Estimates from a network trained on simulations for known or invented materials (not calculations)

## monolayer SnS2 on HfN(100)
ML-r2SCAN+rVV10 results
W_ad (unrelaxed): 3.77 J/m2